Y3Pd(PO4)4 [#1] | ML-r2SCAN meta-GGA | rigidity modulus 44.6 GPa
Ta0.54Si0.27Sc0.19O1.324N0.567 glass | an ML model of a learned potential | density 5.89 g/cc
Ag2SbTe2 [#2] | ML-r2SCAN+rVV10 | rigidity modulus 12.1 GPa
Nb3AlMo3N3 [#63] | ML-HSE06 hybrid DFT | estimated energy gap 0.00 eV
RuSb2(010) on cubic HfO2(110) | ML-r2SCAN+rVV10 with HSE06 band edges | band offset VBM(film) − VBM(substrate) 2.80 eV
Sc3Ga2Ni4Sn6 [#141] | ML-DFT (PBEsol) | formation energy from the elements -0.48 eV atom⁻¹
ordered Sr0.75Ca0.25S [#123], (0 0 1) facet | ML-r2SCAN+rVV10 | γ_surf 0.57 J m-2
ZrSiSe/ML MoSe2 contact | ML-r2SCAN+rVV10 | unrelaxed work of adhesion 0.29 J m-2
Pt3Si [Pnma], (010) surface | ML-DFT (PBEsol) | work function φ 5.31 eV
NaSr6N4 [#15] | ML-r2SCAN meta-GGA | formation energy from the elements -0.59 eV atom⁻¹
Bi3ZrSbO9 [#4] | ML-r2SCAN meta-GGA | rigidity modulus 53 GPa
β-(AlxGa1−x)2O3 (x = 0.25)/β-(AlxGa1−x)2O3 (x = 0.625) heterostructure, (−201) orientation, at the in-plane lattice constant of β-Ga2O3 | an ML model of a dielectric-dependent hybrid+SOC (remark: this method failed a lab check) | band offset CBM(second layer) − CBM(first layer) 0.69 eV
amorphous Si57Te43 oxide | ML-r2SCAN with HSE06's shift (remark: a learned potential made the glass; this method failed a lab check) | estimated Tauc-plot optical bandgap 3.88 eV
GaP(110) on top of CaAgP(10-10) | ML-r2SCAN+rVV10 (remark: this method failed a lab check) | work of interfacial separation 1.25 J m-2
Au2TlBi2 [#139], neutral vacant Tl site (Va_{Tl}), Tl-rich | ML-r2SCAN meta-GGA | formation energy 0.74 eV
CuMg2AlTe4 [Pc], (102) surface | ML-r2SCAN+rVV10 | γ_surf 0.44 J m-2